# ML estimates for materials that may not exist (not first-principles results)

Within ML-r2SCAN+rVV10, the NbSe₂–ML SnS₂ interface is found to have a W_ad (unrelaxed) of 0.24 J/m^2. Within ML-r2SCAN+rVV10, the AuAl₂(111)–ML Bi₂Te₃ interface is found to have a W_ad (unrelaxed) of 0.73 J/m^2.